Estimated by a model fitted to DFT

Compound; Space group; Case; Method; Result
CdTe; F-43m; N on Te moving with a neighbouring V_Te in the +1 charge state, zinc-blende; estimated r2SCAN; migration barrier 1.53 eV
bulk 2H-WSe2; -; interstitially diffusing F carrying total charge +1; ML-r2SCAN; migration barrier 1.35 eV
HfO2; -; +4 state of Ru on interstitial sites, monoclinic; ML-estimated r2SCAN; migration barrier 3.21 eV
GaAs; F-43m; yttrium migration by the interstitial mechanism, zinc-blende, charge +3; estimated HSE06; long-range migration barrier 1.81 eV
LiTaO3; -; interstitial Ge atom in the +4 charge state, rhombohedral; surrogate r2SCAN; migration energy 2.35 eV
wurtzite AlN; -; Pd_int in charge state +1; ML-r2SCAN; long-range migration barrier 0.99 eV
bixbyite In2O3; -; N in interstitial configuration in charge state +1; estimated HSE06; energy barrier for diffusion (excluding formation) 1.9 eV
θ-Al2O3; -; interstitially diffusing As carrying total charge +3; surrogate r2SCAN; long-range migration barrier 1.14 eV
CaF2; Fm-3m; interstitial Hf [+4], fluorite-type; estimated r2SCAN; migration enthalpy 3.1 eV
ZrO2; P42/nmc; mobile interstitial Be in charge state +2, tetragonal; ML-predicted HSE06; diffusion barrier 1.06 eV
Y2O3; Ia-3; Ar migration by the interstitial mechanism, bixbyite, charge 0; surrogate HSE06; long-range migration barrier 1.33 eV
wurtzite ZnO; -; In on the Zn site paired with a Zn vacancy [-1]; ML-estimated HSE06; activation energy for migration 1.26 eV
NiSi; Pnma; Ag_Ni-V_Ni pair, orthorhombic; ML-predicted r2SCAN; migration energy 2.45 eV
LaAlO3; R-3c; Pt_i [0], rhombohedral; ML-predicted r2SCAN; migration barrier 1.61 eV
MgO; Fm-3m; As_Mg with a neighbouring V_Mg with charge -1, rock-salt; ML-estimated r2SCAN; rate-limiting migration barrier 2.54 eV
HfZrO4; Pc; Si in interstitial configuration in the +2 charge state, ordered ferroelectric; surrogate r2SCAN; hopping barrier for long-range diffusion 1.61 eV
orthorhombic Si2N2O; -; interstitial Be atoms [0]; ML-r2SCAN; migration enthalpy 1.2 eV
SiC; F-43m; Ti migration by the interstitial mechanism, 3C, charge +1; surrogate r2SCAN; long-range migration barrier 2.64 eV
BeO; P63mc; Hf migration by the interstitial mechanism, wurtzite, charge +4; surrogate r2SCAN; migration barrier 2.6 eV
zinc-blende ZnS; -; As_S-V_S pair in the +1 charge state; ML-r2SCAN; migration energy 1.85 eV
HfSiO4; I41/amd; Ru_i in the 0 charge state, zircon-type; surrogate r2SCAN; hopping barrier for long-range diffusion 0.97 eV
TiO2; I41/amd; Zr(i) in charge state +2, anatase; estimated r2SCAN; activation energy for migration 1.49 eV
rock-salt titanium nitride; Fm3̄m, cubic; vanadium–vacancy pair moving on the nitrogen sublattice; estimated r2SCAN; migration barrier 3.74 eV
InGaAs2; P-4m2; +1 state of W in interstitial configuration, ordered zinc-blende; surrogate r2SCAN; diffusion barrier 0.81 eV